These calculated values have been blurred a little, so none is exact

compound; system; theory; remark; result
TiO2; +5 state of the interstitial Sb atom, rutile; approximate HSE06; r2SCAN's barrier changed by -0.58 eV from the smaller supercell to the larger, so it may not be converged in the cell's size; rate-limiting migration barrier (within the (0 0 1) plane) 1.82 eV
wurtzite ZnO; single Ga atom replacing Zn and F on the O sublattice on neighbouring sites; approximate HSE06; -; binding energy of the pair in charge state +2 -0.6 eV